# Values estimated by a neural network (not simulated directly)

tetragonal Co3Al2Y4Si4 (space group I4/mmm) | ML-r²SCAN | bulk modulus K 106 GPa
hexagonal AuPdPt2As2 (space group P63/mmc) | ML-r²SCAN | bulk modulus K 158 GPa